Surrogate-model predictions

According to surrogate HSE06, Ti on the Hf site paired with interstitial Fe in monoclinic HfO2 (remark: shallow levels aren't counted) has a -1/-2 charge-state transition energy above the VBM of 5.21 eV.